* orthorhombic Al4SnO7 (aluminum tin oxide) (Pmn21, no. 31), (210) surface plane: ML-r2SCAN meta-GGA ionisation energy 6.72 eV
* monoclinic Pt2Ba3Te3 (platinum barium telluride) (C2/m, no. 12), (20-1) surface plane: ML-r²SCAN+rVV10 ionisation energy 3.55 eV
* monoclinic stannous selenide(100) (P21/m, no. 11): ML-r2SCAN meta-GGA ionisation energy 4.48 eV
* orthorhombic rubidium germanium trichloride(031) (Pnma, no. 62): ML-r2SCAN meta-GGA ionisation energy 5.90 eV
* tetragonal ordered Ti0.5Zr0.5O2(102) (P-421m, no. 113): ML-r²SCAN+rVV10 ionisation energy 7.54 eV
* NaV3O8 (P21/m), (001) surface: ML-r2SCAN meta-GGA ionisation energy 7.13 eV
* hexagonal Mg2InSbTe2(10-10) (P63mc, no. 186): ML-r²SCAN+rVV10 ionisation energy 5.30 eV
* orthorhombic Cu2MgGeSe2S2(010) (Pmn21, no. 31): ML-r2SCAN meta-GGA ionisation energy 5.20 eV